Surrogate-model predictions

| Formula | System | Theory | Result |
|---|---|---|---|
| monoclinic HfO2 | Mo on Hf's site next to Sr on Hf's site | ML-HSE06 | binding energy (attraction positive) for Mo_Hf(0) + Sr_Hf(-2) → Mo_Hf–Sr_Hf(-2) 0.18 eV |
| 3C-SiC | Al in place of one Si atom next to a Cr atom occupying a C site | surrogate HSE06 | pair binding energy at total charge +1 1.45 eV |